Rb2TiSi6O15 (#187) by ML-r2SCAN -> predicted least direct gap 3.93 eV
Bi3InO6 (Cmc21) by ML-r2SCAN -> predicted least direct gap 2.76 eV
Cu2TaO5 (#15) by ML-HSE06 -> predicted least direct gap 1.47 eV
Mg2Ga2TeIrO8 (#3) by ML-r2SCAN -> predicted least direct gap 0.57 eV
Cu2Ge3O8 (#212) by ML-r2SCAN+U -> predicted least direct gap 2.36 eV
CsTaPS6 (#14) by ML-r2SCAN -> predicted least direct gap 1.94 eV
As2CdSiTe2Se2 (#42) by ML-HSE06 -> predicted least direct gap 1.25 eV
InAl2N3 (P61) by ML-HSE06 -> predicted least direct gap 3.34 eV
NiSiTeO6 (#163) by ML-HSE06 -> predicted least direct gap 4.80 eV
Ba5O(PO4)3 (#176) by ML-r2SCAN -> predicted least direct gap 1.29 eV
Cs2LaDyB2O7 (#2) by ML-r2SCAN (remark: 4f levels left out) -> predicted least direct gap 4.53 eV
FrKNa2Se2 (#99) by ML-HSE06 -> predicted least direct gap 2.80 eV